Estimates for ideal, clean interfaces

We ran ML-predicted r2SCAN+rVV10 on P$\bar{6}$m2 WC (10$\bar{1}$0) grown on Fd$\bar{3}$m Si (100) (remark: this method failed a lab check: work of separation) and found that its work of separation is 3.32 J/m². We ran ML-predicted r2SCAN+rVV10 on P6$_3$/mmc Tm (0001) grown on Cmcm Fe$_3$Al$_2$Si$_4$ (001) and found that its work of separation is 3.87 J/m². When P4/nmm LaSF (101) grown on Fm$\bar{3}$m Ba$_2$MgWO$_6$ (100) is calculated with ML-predicted r2SCAN+rVV10, the work of separation is 1.09 J/m². When P-62m Pd2Si(0001) on P-6m2 MoC(11-20) is calculated with ML-predicted r2SCAN+rVV10, the work of separation is 3.46 J/m². We ran ML-predicted r2SCAN+rVV10 on Fm$\bar{3}$m Cu (100) grown on R$\bar{3}$m NaN$_3$ (01$\bar{1}$2) (remark: this method failed a lab check: work of separation) and found that its work of separation is 0.59 J/m². We ran ML-predicted r2SCAN+rVV10 on Fm$\bar{3}$m CdF$_2$ (111) grown on R$\bar{3}$ MgPSe$_3$ (0001) and found that its work of separation is 0.39 J/m². We ran ML-predicted r2SCAN+rVV10 on P212121 BeO2H2(001) on I-42d CuPN2(101) and found that its work of separation is 1.06 J/m². We ran ML-predicted r2SCAN+rVV10 on I41/amd YSi2(001) on P4/mmm FePt(101) and found that its work of separation is 3.13 J/m². We ran ML-predicted r2SCAN+rVV10 on P6$_3$/mmc WB$_2$ (0001) grown on P6$_3$/mcm Zr$_5$Si$_3$ (10$\bar{1}$0) and found that its work of separation is 5.02 J/m². We ran ML-predicted r2SCAN+rVV10 on Fm$\bar{3}$m Co (100) grown on I4mm BaSrTi$_2$O$_6$ (110) [perovskite (100)] (remark: this method failed a lab check: work of separation) and found that its work of separation is 2.06 J/m². When P6$_3$/mmc Mo$_2$GaC (0001) grown on P4/nmm ZrS (001) is calculated with ML-predicted r2SCAN+rVV10, the work of separation is 2.71 J/m². We ran ML-predicted r2SCAN+rVV10 on Fm$\bar{3}$m RbBr (100) grown on Fm$\bar{3}$m CaO (100) and found that its work of separation is 0.32 J/m². When Al (111) bonded to MoB$_2$ (01$\bar{1}$2) is calculated with ML-predicted r2SCAN+rVV10 (remark: this method has passed no lab check, and failed one on pairs that react), the work of separation is 3.03 J/m². We ran ML-predicted r2SCAN+rVV10 on I4/mcm Cr$_5$B$_3$ (101) grown on Fm$\bar{3}$m LiF (100) (remark: this method failed a lab check: work of separation) and found that its work of separation is 0.65 J/m². When I4/mcm Hf$_2$Ge (101) grown on P6$_3$/mmc La (0001) is calculated with ML-predicted r2SCAN+rVV10, the work of separation is 2.51 J/m². When Pm$\bar{3}$n Mo$_3$Ga (110) grown on P2$_1$/m ZrTe$_3$ (001) is calculated with ML-predicted r2SCAN+rVV10, the work of separation is 2.41 J/m².